Predictions of a model fitted to DFT for real and hypothetical materials:

formula, symmetry, system, theory, result
MgTiIr₂, No. 123, -, ML-DFT (r2SCAN), colour CIELAB (L*) 78.4
CeTh₃Ge₄Te₉Se₃, No. 14, -, ML-r2SCAN+D4, Young's modulus 64 GPa
CoBeCr₄Te₈, No. 216, -, ML-r2SCAN+rVV10, spin polarisation of current 49 %
GeMnTeO6, P-31c, -, ML-r2SCAN+U, magnetisation 0.000 T
OP₅, No. 11, -, ML-r2SCAN+rVV10, Young's modulus 47.7 GPa
Mn₃Cu₄Pt₈Au₃, No. 71, -, ML-DFT (r2SCAN), Debye temperature 266 K
La₂GaCo₄B₃, No. 115, -, ML-DFT (r2SCAN), states at Fermi level 0.494 per eV per atom
Cd₂TiO₄, No. 70, -, ML-DFT (r2SCAN), ionic permittivity 8.1
tetragonal Ba₂HfS₄(001)/cubic BP(110), -, -, ML-r2SCAN+rVV10 with HSE06 band edges, conduction offset (film less substrate) -1.40 eV
Cu₂PdSnCl₈, No. 2, -, ML-r2SCAN shifted to the HSE06 gap, efficiency of an ideal solar cell 0.5 μm thick by direct absorption 22.8 %
KMg3GeAs, P4/nmm, -, ML-r2SCAN+rVV10, highest phonon frequency 325 cm-1
PdPt₃Se₂S₆, No. 19, T = 300 K, ML-r2SCAN+rVV10, frequency below which heat is carried (50%) 52.0 cm-1
CdSeO4, Pmn21, -, ML-DFT (r2SCAN), mean phonon frequency 372 cm-1
SrMg7Si4O16, C2/m, -, ML-DFT (r2SCAN), estimated least direct gap with spin-orbit coupling 5.58 eV
Sr₂LaCu₂GaO₇, No. 46, -, ML-r2SCAN shifted to the HSE06 gap, estimated onset above band gap 0.465 eV
barium nitride (Ba₃N₂), No. 167, -, ML-DFT (r2SCAN), electron mass (in the ab plane) 0.31 m_e